Surrogate-model predictions

estimated r2SCAN+rVV10 predicts that a FeB-type ZrGe(110)/CsCl-type SmRh(110) stack has an ideal work of separation (W$_{sep}$) of 2.49 J/m2.
estimated r2SCAN+rVV10 gives a cubic ZrC(100)/cubic InP(110) stack (remark: this method failed a lab check: work of separation) an ideal work of separation (W$_{sep}$) of 0.97 J/m2.
estimated r2SCAN+rVV10 gives La(001) on a K-ended KMgF$_{3}$(001) substrate (remark: this method failed a lab check: a work of adhesion's change between two substrates) a separation work of 0.41 J/m2.
estimated r2SCAN+rVV10 predicts that a cubic LaSn$_{3}$(111)/WC-type MoP(10$\bar{1}$1) stack has an ideal work of separation (W$_{sep}$) of 2.4 J/m2.
estimated r2SCAN+rVV10 predicts that a hexagonal TiB$_{2}$(10$\bar{1}$2)/bcc Nb(110) stack has an ideal work of separation (W$_{sep}$) of 5.07 J/m2.
estimated r2SCAN+rVV10 predicts that a tetragonal Nb$_{5}$Se$_{4}$(100)/trigonal CaZn$_{2}$As$_{2}$(0001) stack (remark: this method failed a lab check: work of separation) has an ideal work of separation (W$_{sep}$) of 0.39 J/m2.
estimated r2SCAN+rVV10 gives R3m InSe(0001) on Fm-3m PbF2(111) an ideal work of separation (W$_{sep}$) of 0.35 J/m2.
estimated r2SCAN+rVV10 predicts that a hexagonal Zr(10$\bar{1}$0)/tetragonal CoPt(001) stack has an ideal work of separation (W$_{sep}$) of 5.11 J/m2.
estimated r2SCAN+rVV10 predicts that a fluorite-type DyH$_{2}$(111)/bcc Li(110) stack has an ideal work of separation (W$_{sep}$) of 0.98 J/m2.
estimated r2SCAN+rVV10 predicts that P63/mmc Hf(10-11) on I41/amd Sn(101) has an ideal work of separation (W$_{sep}$) of 3.06 J/m2.
estimated r2SCAN+rVV10 predicts that P63/mcm Sc5Si3(0001) on P63/mmc Ti2GaN(0001) has an ideal work of separation (W$_{sep}$) of 3.8 J/m2.
estimated r2SCAN+rVV10 gives I4/mcm Nb5Si3(100) on Fd-3m Bi2Ru2O7(100) an ideal work of separation (W$_{sep}$) of 3.46 J/m2.
estimated r2SCAN+rVV10 gives Im-3m Ta(110) on C2/m TaSb2(10-1) an ideal work of separation (W$_{sep}$) of 2.54 J/m2.
estimated r2SCAN+rVV10 predicts that P63/mmc Ti3SiC2(0001) on Fm-3m CoSi2(110) has an ideal work of separation (W$_{sep}$) of 4.82 J/m2.
estimated r2SCAN+rVV10 gives a cubic TiRu(110)/cubic SrSe(100) stack (remark: this method failed a lab check: work of separation) an ideal work of separation (W$_{sep}$) of 1.46 J/m2.
estimated r2SCAN+rVV10 predicts that C2/m Ga2O3(100) on R-3m SrCN2(01-12) has an ideal work of separation (W$_{sep}$) of 0.96 J/m2.
estimated r2SCAN+rVV10 predicts that Pnma Pd3B(110) on F-43m InSb(100) (remark: this method failed a lab check: work of separation) has an ideal work of separation (W$_{sep}$) of 2.04 J/m2.
estimated r2SCAN+rVV10 gives a L12 CuAu$_{3}$(110)/cubic NiAl(110) stack an ideal work of separation (W$_{sep}$) of 3 J/m2.
estimated r2SCAN+rVV10 gives P-3m1 HfTe2(0001) on P63/mmc V2AlC(0001) an ideal work of separation (W$_{sep}$) of 1.72 J/m2.
estimated r2SCAN+rVV10 predicts that an orthorhombic V$_{2}$B$_{3}$(111)/orthorhombic BaZnOS(010) stack (remark: this method failed a lab check: work of separation) has an ideal work of separation (W$_{sep}$) of 0.82 J/m2.
estimated r2SCAN+rVV10 predicts that P42/mnm TaO2(100) on Fm-3m Mg2Sn(111) (remark: this method failed a lab check: work of separation) has an ideal work of separation (W$_{sep}$) of 1.01 J/m2.
estimated r2SCAN+rVV10 gives Ru(0001) on a TiAl-ended Ti$_{3}$AlC(001) substrate (remark: this method has passed no lab check, and failed one on pairs that react) a separation work of 4.38 J/m2.
estimated r2SCAN+rVV10 gives a tetragonal W$_{2}$B(101)/cubic LaRu$_{2}$(110) stack an ideal work of separation (W$_{sep}$) of 5.59 J/m2.
estimated r2SCAN+rVV10 predicts that a fcc Cu(100)/monoclinic YTaO$_{4}$(001) stack (remark: this method failed a lab check: work of separation) has an ideal work of separation (W$_{sep}$) of 0.92 J/m2.
estimated r2SCAN+rVV10 predicts that NiAl(110) on a LiF(001) substrate (remark: this method failed a lab check: a work of adhesion's change between two substrates) has a separation work of 0.37 J/m2.
estimated r2SCAN+rVV10 predicts that a cubic TaN(100)/cubic Fe$_{4}$N(100) stack has an ideal work of separation (W$_{sep}$) of 3.15 J/m2.
estimated r2SCAN+rVV10 gives a rutile RuO$_{2}$(110)/cubic CsCl(110) stack (remark: this method failed a lab check: work of separation) an ideal work of separation (W$_{sep}$) of 0.68 J/m2.
estimated r2SCAN+rVV10 gives an orthorhombic SrNbO$_{3}$(010)/tetragonal Ir$_{3}$Si(001) stack an ideal work of separation (W$_{sep}$) of 2.94 J/m2.
estimated r2SCAN+rVV10 predicts that a cubic Ag$_{2}$O(110)/tetragonal K$_{2}$PdCl$_{4}$(001) stack has an ideal work of separation (W$_{sep}$) of 0.84 J/m2.
estimated r2SCAN+rVV10 gives an α-Pt$_{2}$Si(101)/hexagonal NbN(10$\bar{1}$0) stack an ideal work of separation (W$_{sep}$) of 1.53 J/m2.
estimated r2SCAN+rVV10 predicts that an orthorhombic SrSn(010)/monoclinic TaON(11$\bar{1}$) stack (remark: this method failed a lab check: work of separation) has an ideal work of separation (W$_{sep}$) of 0.98 J/m2.
estimated r2SCAN+rVV10 gives a fcc Pd(100)/tetragonal Si$_{3}$Ge(210) [diamond structure (310)] stack (remark: this method failed a lab check: work of separation) an ideal work of separation (W$_{sep}$) of 4.09 J/m2.